Machine-learning estimates, not calculations

film of NdMg2(111) (Fd-3m) on W(110) (Im-3m)
functional: ML-estimated r2SCAN+rVV10
work of separation: 3.15 J/m²

Pnnm PtGe2(101) on Pnma ZrPtGe(001)
functional: ML-estimated r2SCAN+rVV10
work of separation: 2.42 J/m²

film of YSi(010) (Cmcm) on SnS(100) (Pnma)
functional: ML-estimated r2SCAN+rVV10
remark: this method failed a lab check: work of separation
work of separation: 1.31 J/m²

film of MgAu(110) (Pm-3m) on Co2Si(101) (Pnma)
functional: ML-estimated r2SCAN+rVV10
work of separation: 2.72 J/m²

CuAu(101) on top of Ta-terminated Ta2N(10−11)
functional: ML-estimated r2SCAN+rVV10
remark: this method has passed no lab check, and failed one on pairs that react
work of separation: 3.82 J/m²

P4/nmm Ba2OTe(001) on F-43m BeS(110)
functional: ML-estimated r2SCAN+rVV10
work of separation: 0.36 J/m²

film of PaIr3(100) (Pm-3m) on TaMoN(001) (P4/nmm)
functional: ML-estimated r2SCAN+rVV10
work of separation: 2.81 J/m²

film of HoHg(100) (Pm-3m) on Nb3Sn(110) (Pm-3n)
functional: ML-estimated r2SCAN+rVV10
work of separation: 3.38 J/m²

film of NaMgF3(010) (Pnma) on BeP2(110) (C2/c)
functional: ML-estimated r2SCAN+rVV10
work of separation: 0.36 J/m²

film of Au(110) (Fm-3m) on Pd3B(001) (Pnma)
functional: ML-estimated r2SCAN+rVV10
work of separation: 2.46 J/m²

Ce(001) on top of K-terminated KMgF3(001)
functional: ML-estimated r2SCAN+rVV10
remark: this method failed a lab check: a work of adhesion's change between two substrates
work of separation: 0.47 J/m²

film of Na(110) (Im-3m) on Y5Ge3(10-10) (P63/mcm)
functional: ML-estimated r2SCAN+rVV10
work of separation: 0.96 J/m²

Zn(0001) on top of MgTiO3(10−14)
functional: ML-estimated r2SCAN+rVV10
remark: this method failed a lab check: a work of adhesion's change between two substrates
work of separation: 0.56 J/m²

film of FeAl3Si2(100) (Pbcn) on Rh(100) (Fm-3m)
functional: ML-estimated r2SCAN+rVV10
work of separation: 5 J/m²

film of HfSiS(001) (P4/nmm) on Zr3O(10-11) (R-3c)
functional: ML-estimated r2SCAN+rVV10
work of separation: 1.69 J/m²

film of Ga2O3(0001) (R-3c) on Na2Te(111) (Fm-3m)
functional: ML-estimated r2SCAN+rVV10
work of separation: 1.45 J/m²

film of Li(110) (Im-3m) on CaF2(111) (Fm-3m)
functional: ML-estimated r2SCAN+rVV10
remark: this method failed a lab check: work of separation
work of separation: 0.56 J/m²

film of NbN(10-10) (P-6m2) on Mo2C(101) (Pbcn)
functional: ML-estimated r2SCAN+rVV10
work of separation: 3.47 J/m²

Fm-3m SrCl2(111) on F-43m GaSb(111)A
functional: ML-estimated r2SCAN+rVV10
work of separation: 0.23 J/m²

film of Ni3Ge(100) (Pm-3m) on Ti5Si3(10-10) (P63/mcm)
functional: ML-estimated r2SCAN+rVV10
work of separation: 5.71 J/m²

film of TiRu(110) (Pm-3m) on CoGe2(110) (Cmce)
functional: ML-estimated r2SCAN+rVV10
work of separation: 3.97 J/m²

film of Co2Si(100) (Pnma) on NiGe(011) (Pnma)
functional: ML-estimated r2SCAN+rVV10
work of separation: 3.59 J/m²

Ir(001) on top of C49-structured TiSi2(001)
functional: ML-estimated r2SCAN+rVV10
remark: this method has passed no lab check, and failed one on pairs that react
work of separation: 5.28 J/m²

film of PtTe(0001) (R-3m) on Li2ZrF6(10-10) (P-31m)
functional: ML-estimated r2SCAN+rVV10
remark: this method failed a lab check: work of separation
work of separation: 0.19 J/m²